Machine-learning estimates, not calculations

When orthorhombic dimolybdenum carbide (010) with a hcp osmium(0001) overlayer is calculated with ML-estimated r2SCAN+rVV10, the ideal work of separation is 5.4 J/m2.
We ran ML-estimated r2SCAN+rVV10 on cubic indium arsenide (111)A with a trigonal calcium iodide (0001) overlayer and found that its ideal work of separation is 0.2 J/m2.
When tetragonal lanthanum copper oxyselenide (100) with a cubic Ir$_3$Ge$_7$(110) overlayer is calculated with ML-estimated r2SCAN+rVV10 (remark: this method failed a lab check: work of separation), the ideal work of separation is 1.26 J/m2.
When tetragonal Ir$_3$Si(001) with a cubic zirconium carbide (100) overlayer is calculated with ML-estimated r2SCAN+rVV10, the ideal work of separation is 3.63 J/m2.
When rhombohedral SrCeN$_2$(10$\bar{1}$4) with a tetragonal TiGa$_3$(112) overlayer is calculated with ML-estimated r2SCAN+rVV10 (remark: this method failed a lab check: work of separation), the ideal work of separation is 1.86 J/m2.
When I4/mcm CoSn2(110) on Pm-3m PdCu3(111) is calculated with ML-estimated r2SCAN+rVV10, the ideal work of separation is 2.42 J/m2.
We ran ML-estimated r2SCAN+rVV10 on cubic PtSn$_2$(110) with a D8m pentavanadium trisilicide (100) overlayer and found that its ideal work of separation is 2.92 J/m2.
When the Ti-terminated titanium tin carbide (0001)/CuZn(110) interface is calculated with ML-estimated r2SCAN+rVV10 (remark: this method has passed no lab check, and failed one on pairs that react), the ideal work of separation is 3.8 J/m2.
When I41md NbAs(001) on Fd-3m Ca2Ta2O7(100) is calculated with ML-estimated r2SCAN+rVV10 (remark: this method failed a lab check: work of separation), the ideal work of separation is 1.32 J/m2.
We ran ML-estimated r2SCAN+rVV10 on monoclinic Ag$_2$ZnSiO$_4$(010) with a loellingite iron diarsenide (010) overlayer and found that its ideal work of separation is 1.05 J/m2.
We ran ML-estimated r2SCAN+rVV10 on CsCl-type NdCd(110) with an orthorhombic platinum silicide (100) overlayer and found that its ideal work of separation is 2.79 J/m2.
When R-3c LaCuO3(10-14) on Cmce BaSiN2(010) is calculated with ML-estimated r2SCAN+rVV10 (remark: this method failed a lab check: work of separation), the ideal work of separation is 1.21 J/m2.